## Cd$_{3}$SeS$_{2}$ (P-3m1)
ML-r2SCAN+rVV10 results
electron m* (∥ c): 0.165 mₑ

## CsIBr (I4/mmm)
ML-r2SCAN+rVV10 results
electron m* (∥ c): 0.37 mₑ

## Tl3Ag3SnCl6F4 (P312)
ML-r2SCAN results
electron m* (∥ c): 0.67 mₑ

## K$_{6}$Te$_{6}$Pd$_{2}$Pt (Cmme)
ML-r2SCAN+rVV10 results
electron m* (∥ c): 1.83 mₑ

## K$_{2}$CsN$_{3}$H$_{6}$ (P4$_{2}$/m)
ML-r2SCAN results
electron m* (∥ c): 0.47 mₑ

## Gd$_{2}$O$_{2}$IBr (P4mm)
ML-r2SCAN+rVV10 results
electron m* (∥ c): 12.9 mₑ

## BiGeTe$_{3}$ (P-31m)
ML-r2SCAN+rVV10 results
electron m* (∥ c): 0.265 mₑ

## Pb$_{2}$CuO$_{4}$H$_{4}$Cl$_{2}$ (P4mm)
ML-r2SCAN+rVV10 results
electron m* (∥ c): 16.1 mₑ

## ZrCs$_{2}$As$_{2}$O$_{6}$ (P-3m1)
ML-r2SCAN results
electron m* (∥ c): 4.3 mₑ

## Cs$_{8}$CdIn$_{10}$P$_{2}$Ir (P-1)
ML-r2SCAN+rVV10 results
electron m* (∥ c): 1.03 mₑ

## Rb$_{4}$AgBr$_{5}$ (Immm)
ML-r2SCAN+rVV10 results
electron m* (∥ c): 0.44 mₑ

## Nb$_{6}$PbRb$_{2}$Cl$_{18}$ (R-3)
ML-r2SCAN results
electron m* (∥ c): 14.4 mₑ

## InPa$_{7}$ScBO$_{21}$ (P321)
ML-r2SCAN results
electron m* (∥ c): 19.2 mₑ

## CoNi$_{2}$Rb$_{3}$F$_{9}$ (C2/m)
ML-r2SCAN+U results
electron m* (∥ c): 18.9 mₑ

## PuAuKS$_{3}$ (Cmcm)
ML-r2SCAN+rVV10 results
electron m* (∥ c): 8.6 mₑ

## Fe$_{2}$KNaSi$_{4}$O$_{12}$ (C2)
ML-r2SCAN+U results
electron m* (∥ c): 24.4 mₑ